Machine-learning estimates.

When K11LiNd3Br21 (potassium lithium neodymium bromide) (P63/mmc) is calculated with ML-DFT-HSE06 (remark: 4f levels left out), the estimated Eg is 5.1 eV.
We ran ML-DFT-r2SCAN on PtTi3O9 (platinum titanium oxide) (C2/c) and found that its K0 is 128 GPa.
We ran ML-r2SCAN+rVV10 with HSE06 band edges on the trigonal magnesium iodide (01-11)/tetragonal AlInAs2(001) [zincblende (100)] interface and found that its Ev(MgI2) - Ev(AlInAs2) is -1.7 eV.
When S at an interstitial site (S_i) in calcium metagermanate (CaGeO3) (Pnma) is calculated with an ML model of the study of a defect (r2SCAN, against HSE06's band edges) (remark: further charges may be stable), the defect formation energy for a midgap Fermi level, minimized over the allowed atomic chemical potentials is 6.0 eV.
We ran ML-DFT-r2SCAN on an isolated Ca solute atom in α-chromium metal and found that its solution enthalpy referenced to the pure solute element is 3.7 eV.
When BeV4ZnO12 (P3) is calculated with ML-r2SCAN+rVV10, the estimated Eg is 2.9 eV.
We ran ML-DFT-r2SCAN on TmSc3B4Pt12 (P-3m1) and found that its shear modulus is 67 GPa.
We ran ML-RPBE on HGe2N3(110) (Cmc21) and found that its RPBE-calculated oxygen adsorption energy ΔE_O* is 2.0 eV.
We ran ML-r2SCAN+rVV10 on Bi2B2AlO4Te2 (I4/mmm) and found that its estimated Eg is 0.0 eV.
We ran ML-DFT-HSE06 on C on O's site in MgO (P63mc) (remark: further charges may be stable) and found that its (0/−) thermodynamic transition level above the valence band edge is 3.9 eV.
When Fe(110) on Sr-ended SrSnO3(010) (orthorhombic perovskite structure) is calculated with ML-r2SCAN+rVV10 with HSE06 band edges, the electron Schottky barrier is 0.0 eV.
We ran ML-DFT-r2SCAN on the (10-10) surface plane of Mg-Ag-Tl compound Mg6AgTl (P-6m2) and found that its DFT-r2SCAN H2O adsorption energy is -0.7 eV.
When C18H4F10Te2O (P1) is calculated with ML-r2SCAN+rVV10, the effective mass of electrons is 4 mₑ.
When amorphous Ag22As21S36Te21 is calculated with ML-r2SCAN+rVV10 (remark: a learned potential made the glass), the density (d) is 5.2 g/cm³.
We ran ML-DFT-r2SCAN on MnFe15Co13Ge4 (P-6m2) and found that its formation energy per atom is -0.1 eV per atom.
We ran ML-HSEsol on Ga3In2As5 (C2) and found that its static dielectric constant ε0 is 14.
We ran ML-DFT-HSE06 on In2TeS5 (I-4) and found that its estimated Eg is 2.2 eV.
When Y2Ge3N2 (Cmmm) is calculated with ML-DFT-r2SCAN, the bulk resistivity at room temperature is 33 μΩ-cm.
We ran ML-r2SCAN with HSE06 band edges on a missing In atom (v_In) in InAl4N5 (indium aluminum nitride) (Cmc21) (at the defect's most favorable μ limit) (remark: further charges may be stable) and found that its formation energy with the Fermi level at midgap is 5.8 eV.
When V3Sn on a 3C-SiC(110) substrate is calculated with ML-r2SCAN with HSE06 band edges (remark: this method failed a lab check), the electron Schottky barrier is 0.3 eV.
We ran ML-DFT-HSE06 on 58.8Y2O3·31.9SiO2·9.2Sc2O3 glass (remark: a learned potential made the glass) and found that its estimated energy gap including band tails is 5.2 eV.
We ran ML-r2SCAN+rVV10 on Cd3GeAs6(101) (Pnn2) and found that its valence band maximum below the vacuum level is 4.7 eV.
When the (112) surface of TaWN (P4/nmm) is calculated with ML-DFT-r2SCAN, the work function φ is 4.0 eV.
When Mg15InSn15BP32 (P1) is calculated with ML-DFT-r2SCAN, the formation energy per atom is -0.4 eV per atom.
When the a-HfSiO4–AuOs interface is calculated with ML-DFT-r2SCAN (remark: a learned potential made the glass), the unrelaxed work of adhesion is 0.3 J m⁻².
When Sr2MnZn2As2O2 (I4/mmm) is calculated with ML-DFT-r2SCAN, the average linear thermal expansion coefficient at room temperature is 16 ppm/K.
We ran ML-DFT-r2SCAN on TaB2 on 6H-SiC(000-1) and found that its interfacial energy γ is 1.3 J m⁻².
We ran ML-r2SCAN+rVV10 on C7H4EuO5V (Pna21) and found that its mh* is 10 mₑ.
When Mg48B52 glass (ρ = 2.518 g/cm³) is calculated with ML-r2SCAN+rVV10 (remark: a learned potential made the glass), the formation energy is 0.2 eV per atom.
When an isolated Ni solute atom in fcc elemental silver is calculated with ML-DFT-r2SCAN, the solution enthalpy referenced to the pure solute element is 0.9 eV.
When Ag2C3TiS6 (P-3m1) is calculated with ML-r2SCAN+rVV10, the K0 is 36 GPa.
When BaPNO6 (P21/c) is calculated with ML-DFT-r2SCAN, the mh* is 12 mₑ.